These calculated values have been blurred a little, so none is exact.

Here the interface segregation energy with respect to a bulk-like site in Si₀.₅Ge₀.₅ for Ga in place of Ge or Si at the interface of Si0.5Ge0.5 on Si(110) (1.19×10¹⁴ per cm²) (remark: the alloy is an ordered stand-in) is given by approximate DFT (r2SCAN) as about 0.0 eV.
Here the segregation energy from bulk Ge for O as an interstitial at the interface of Ge on Si(110) (1.59×10¹⁴ per cm²) is given by approximate hybrid DFT (HSE06) as about -1.60 eV.
The table lists the approximate hybrid DFT (HSE06) interface segregation energy with respect to a bulk-like site in GaAs for O in place of As at the interface of AlAs on GaAs(001) (1.56×10¹⁴ per cm²) (remark: a nearly equal site gives another shift) as -1.02 eV.
The approximate hybrid DFT (HSE06) functional places the segregation energy from bulk Si for substitutional N on Ge or Si sites at the Ge/Si(001) interface (1.69×10¹⁴ cm⁻²) (remark: another sort of site lies lower) at -0.1 eV.
For Sn in place of Ge or Si at the interface of Si0.5Ge0.5 on Ge(001) (1.55×10¹⁴ per cm²) (remark: the alloy is an ordered stand-in), the approximate hybrid DFT (HSE06) interface segregation energy with respect to a bulk-like site in Si₀.₅Ge₀.₅ is 0.0 eV.
Turning to N in place of As at the interface of In0.5Al0.5As on In0.5Ga0.5As(001) (0.72×10¹⁴ per cm²), the approximate DFT (r2SCAN) interface segregation energy with respect to a bulk-like site in In₀.₅Ga₀.₅As amounts to -0.71 eV.
Density functional theory with approximate DFT (r2SCAN) puts the segregation energy from bulk Si for Br_i at the Si₀.₇₅Ge₀.₂₅/Si(110) heterointerface (0.6×10¹⁴ cm⁻²) (remark: another sort of site lies lower; the alloy is an ordered stand-in) at about -0.16 eV.
Approximate DFT (r2SCAN) | In in place of Ge or Si at the interface of Si0.5Ge0.5 on Ge(001) (0.78×10¹⁴ per cm²) (remark: the alloy is an ordered stand-in) | segregation energy from bulk Ge | 0.02 eV
The approximate hybrid DFT (HSE06) value of the segregation energy from bulk Ge for indium replacing germanium or silicon at the interface between the Ge layer and the Si₀.₂₅Ge₀.₇₅(001) substrate (1.59×10¹⁴ cm⁻²) (remark: the alloy is an ordered stand-in) is about 0.1 eV.
If approximate hybrid DFT (HSE06) is used for Li_i at the Si/Si₀.₇₅Ge₀.₂₅(001) heterointerface (1.66×10¹⁴ cm⁻²) (remark: the alloy is an ordered stand-in), the resulting interface segregation energy with respect to a bulk-like site in Si₀.₇₅Ge₀.₂₅ is about 0.02 eV.
The approximate DFT (r2SCAN) prediction for the interface segregation energy with respect to a bulk-like site in In₀.₅Ga₀.₅P of In₀.₅Al₀.₅P on In₀.₅Ga₀.₅P(001) with Cu incorporated interstitially at the interface (0.78×10¹⁴ cm⁻²) is about -0.15 eV.
According to approximate DFT (r2SCAN), the interface segregation energy with respect to a bulk-like site in Si₀.₇₅Ge₀.₂₅ for F_i at the Si/Si₀.₇₅Ge₀.₂₅(001) heterointerface (0.83×10¹⁴ cm⁻²) (remark: the alloy is an ordered stand-in) equals 0.0 eV.
What does approximate DFT (r2SCAN) give for the interface segregation energy with respect to a bulk-like site in In₀.₅Ga₀.₅As of Sc_Al, Sc_Ga or Sc_In at the In₀.₅Al₀.₅As/In₀.₅Ga₀.₅As(001) interface (0.72×10¹⁴ cm⁻²)? about 0.0 eV.
In the case of AlAs on GaAs(001) with H incorporated interstitially at the interface (1.56×10¹⁴ cm⁻²) (remark: a nearly equal site gives another shift), the interface segregation energy with respect to a bulk-like site in GaAs from approximate hybrid DFT (HSE06) is -0.1 eV.
What does approximate DFT (r2SCAN) give for the interface segregation energy with respect to a bulk-like site in InP of tin substituted for aluminum or indium at the interface between In₀.₅Al₀.₅As and the InP(001) substrate (1.43×10¹⁴ cm⁻²)? about -0.11 eV.
For the interface segregation energy with respect to a bulk-like site in In₀.₅Ga₀.₅P for iron substituted for gallium or indium at the interface between In₀.₅Ga₀.₅P and the GaAs(001) substrate (1.56×10¹⁴ cm⁻²), the approximate DFT (r2SCAN) value is -0.1 eV.
With approximate DFT (r2SCAN), the segregation energy from bulk Si for Li_i at the Ge/Si(001) heterointerface (0.84×10¹⁴ cm⁻²) is about -0.02 eV.
